Estimates, from a fitted model

For each compound: ML-estimated heat of formation [eV/atom]; ML-estimated Young's modulus [GPa]; ML-estimated Debye temperature [K]; ML-estimated rigidity modulus [GPa]; ML-estimated melting temperature [K]
B2BrNi = -0.34 106 360 42.1 1300
K9O8Rb7 = -1.2 31.2 230 11.8 910
Ge2P = -0.07 87 330 35.7 990
triclinic B5F21Tb2 (P-1, #2) = -3.5 39.9 300 16.5 550
Na3Rh2 = 0.10 44.8 230 17.5 820
IrS14 = -0.08 22.5 200 8.9 500
promethium(III) sulfide = -2.4 98 310 38.9 2000
InIr = -0.20 134 230 49.5 1800
CsPrF4 = -3.9 53 250 20.7 1200
Zn0.94Zr0.06O = -1.9 116 420 43.8 2000
germanium monoxide = -1.4 74 380 32.5 1000
Cu0.92Co1.656Ni0.414S4 = -0.50 109 360 41.7 1300
AlNi2 = -0.49 186 440 68 1500
CCe = -0.47 103 290 40.4 2100
K4FeO3 = -1.5 35.6 270 13.3 1100
EuI5Tb = -1.7 22.9 120 8.8 960